Formula  Symmetry  System  Theory  Migration energy [eV]
ZnFeIn2Ga2O7N  #156  N vacancy diffusion, ion charge: 2, path: the easiest  ML-r2SCAN+U on a learned potential's paths  2.71
Mo3Co  #223  Mo vacancy diffusion, path: the easiest  ML-r2SCAN on a learned potential's paths  1.03
Sr2GaNbO6  #225  Sr interstitial migration, ion charge: 2, path: the easiest  ML-r2SCAN on a learned potential's paths  1.25
Cs2Zn6Cd10Se5S12  #63  Cd vacancy diffusion, ion charge: 2, path: the easiest  ML-HSE06 on a learned potential's paths  0.91
SrU2O6  #162  Sr vacancy diffusion, ion charge: 2, path: the easiest  ML-r2SCAN on a learned potential's paths  2.37
Mn4InGaO7  #71  Mn interstitial migration, ion charge: 2, path: the easiest  ML-r2SCAN on a learned potential's paths  0.82
RaCa3Ti4O12  #123  O vacancy diffusion, ion charge: -2, path: the easiest  ML-HSE06 on a learned potential's paths  0.56
AuCa  #194  Au vacancy diffusion, path: the easiest  ML-r2SCAN on a learned potential's paths  1.03